# A fitted model's guesses for known or invented materials

With ML-r²SCAN with HSE06's shift, we obtain for non-crystalline As24Se26S50 (remark: a learned potential made the glass; this method failed a lab check) a predicted Tauc gap of 1.89 eV.
With ML-r²SCAN with HSE06's shift, we obtain for amorphous Ge76Nb18Ti6 oxide (remark: a learned potential made the glass; this method failed a lab check) a predicted Tauc gap of 4.85 eV.
Calculations on non-crystalline (MgO)0.444(Al2O3)0.17(HfO2)0.304(TiO2)0.082 with ML-r²SCAN with HSE06's shift (remark: a learned potential made the glass; this method failed a lab check) yield a predicted Tauc gap of 4.60 eV.
With ML-r²SCAN with HSE06's shift, we obtain for non-crystalline Si34Te66 (remark: a learned potential made the glass; this method failed a lab check) a predicted Tauc gap of 1.20 eV.
With ML-r²SCAN with HSE06's shift, we obtain for non-crystalline (HfO2)0.649(Y2O3)0.27(Al2O3)0.081 (remark: a learned potential made the glass; this method failed a lab check) a predicted Tauc gap of 5.56 eV.
Calculations on non-crystalline (SiO2)0.71(P2O5)0.29 with ML-r²SCAN with HSE06's shift (remark: a learned potential made the glass; this method failed a lab check) yield a predicted Tauc gap of 7.67 eV.
Calculations on non-crystalline (SiO2)0.964(Lu2O3)0.036 with ML-r²SCAN with HSE06's shift (remark: a learned potential made the glass; this method failed a lab check) yield a predicted Tauc gap of 7.13 eV.
With ML-r²SCAN with HSE06's shift, we obtain for amorphous As oxynitride with 69% N (remark: a learned potential made the glass; this method failed a lab check) a predicted Tauc gap of 3.00 eV.
With ML-r²SCAN with HSE06's shift, we obtain for amorphous B47Si38Co15 oxynitride with 19% N (remark: a learned potential made the glass; this method failed a lab check) a predicted Tauc gap of 4.84 eV.
Calculations on amorphous Ta44Al21Ti21Y14 oxide with ML-r²SCAN with HSE06's shift (remark: a learned potential made the glass; this method failed a lab check) yield a predicted Tauc gap of 4.44 eV.
Calculations on non-crystalline Y0.34Si0.34B0.32O0.668N0.668 with ML-r²SCAN with HSE06's shift (remark: a learned potential made the glass; this method failed a lab check) yield a predicted Tauc gap of 4.37 eV.
Calculations on amorphous Ta53Mg33Zn14 oxide with ML-r²SCAN with HSE06's shift (remark: a learned potential made the glass; this method failed a lab check) yield a predicted Tauc gap of 4.85 eV.